A fitted model's guesses for possibly hypothetical materials (not simulated directly):

Within ML-DFT (r2SCAN), Zn₅Co₃Ir₂Pt₁₀ (R3c, #161) is found to have an estimated band-gap energy of 0.00 eV. Within ML-DFT (r2SCAN), Na₃Tl₃Ga₅Ir₆Au₇ (Pnnm, #58) is found to have an estimated band-gap energy of 0.00 eV. Zr₂TaW₃C₃ (P4/mmm, #123) was studied in ML-DFT (r2SCAN), where its estimated band-gap energy equals 0.00 eV. Within ML-DFT (r2SCAN), Mg16Al12Ge (Cm) is found to have an estimated band-gap energy of 0.00 eV. Within ML-DFT (r2SCAN), Hf₅Sb₂H₄ (I4/mmm, #139) is found to have an estimated band-gap energy of 0.00 eV. Ca₄NiO (C2/m, #12) was studied in ML-DFT (r2SCAN), where its estimated band-gap energy equals 0.00 eV. Sr₂Pd₄In₃Ga (P4̄m2, #115) was studied in ML-DFT (PBEsol), where its estimated band-gap energy equals 0.00 eV. Cs₂Pd₂Hg (Cmc2₁, #36) was studied in ML-r²SCAN+rVV10, where its estimated band-gap energy equals 0.00 eV. Within ML-DFT (r2SCAN), W₆GeSi (P4mm, #99) is found to have an estimated band-gap energy of 0.00 eV. Ba₆Sr₈CdPd₇ (P2₁/m, #11) was studied in ML-DFT (r2SCAN), where its estimated band-gap energy equals 0.00 eV. Within ML-r²SCAN+rVV10, As₂O₂ICl (P4/nmm, #129) is found to have an estimated band-gap energy of 1.49 eV. Sr₂NbSbO₆ (P2₁/c, #14) was studied in ML-DFT (r2SCAN), where its estimated band-gap energy equals 1.98 eV.